## tetragonal Al2Ga6PdRh9 [#123]
ML-r2SCAN results
estimated band gap: 0.00 eV

## a-ZnO–In2O3–SnO2 (77.6 mol% ZnO, 17.6 mol% In2O3, 4.7 mol% SnO2)
ML-r2SCAN+rVV10 results
remark: a learned potential made the glass
ρ: 6.13 g/cm^3

## a-(MgO)0.491(SiO2)0.282(Al2O3)0.135(Sc2O3)0.092
ML-r2SCAN results
remark: a learned potential made the glass
estimated band gap including tail states: 4.18 eV

## cubic AgTl3Te5 [#198]
ML-r2SCAN+rVV10 results
bulk modulus B: 26.3 GPa

## amorphous SiO2/HfO2 with an oxide layer of 75% Ta and 25% Al
ML-r2SCAN results
remark: a learned potential made the glass; this method failed a lab check; the HfO2 is largely crystalline
threshold voltage shift ΔVth: -0.032 V

## Hf(0001) on Mo-ended MoC(0001) (tungsten carbide structure)
ML-r2SCAN+rVV10 results
remark: this method failed a lab check
interfacial work of separation: 4.64 J/m2

## F-43m TiCoSb(100) on Fd-3m Ge(110)
ML-r2SCAN+rVV10 with HSE06 band edges results
valence band offset of TiCoSb with respect to Ge: -0.87 eV

## CaMg4O5 [I4/mmm]
ML-HSE06 results
optical dielectric constant: 3.12

## tetragonal CaLaIn2 [#139]
ML-r2SCAN results
estimated band gap: 0.00 eV

## La3In on Si(111)
ML-r2SCAN with HSE06 band edges results
remark: this method failed a lab check
ΦBn: 0.29 eV

## monoclinic YbAlZn8Cu7 [#7]
ML-r2SCAN results
bulk modulus B: 110 GPa

## V2C/O-terminated diamond (100) Schottky contact
ML-r2SCAN with HSE06 band edges results
remark: this method failed a lab check
ΦBn: 3.28 eV

## orthorhombic KGeF3 [#36]
ML-r2SCAN results
total (electronic + ionic) dielectric constant: 7.3

## a-SiO2/a-HfO2 interface with Al–Te oxide interlayer (cation ratio 75:25)
ML-r2SCAN results
remark: a learned potential made the glass; this method failed a lab check; the HfO2 is largely crystalline
threshold voltage shift ΔVth: -0.069 V

## orthorhombic La2AgScS5 [#36]
ML-r2SCAN results
hole effective mass mp*: 0.85 m₀

## cubic YZn (111) on top of orthorhombic AlGaN2 (010) [wurtzite (10-10)]
ML-r2SCAN+rVV10 with HSE06 band edges results
remark: this method failed a lab check
ΦBn: 1.88 eV